Estimates, from a fitted model

# ML-estimated elastic constant C13 [GPa]; ML-estimated enthalpy of formation [eV/atom]
intermetallic TbGd4In17Rh3: 56 -0.55
NdPSe4: 23.7 -1.0
YCd2B2C: 64 -0.31
AlP3H3N7: 38.1 -0.66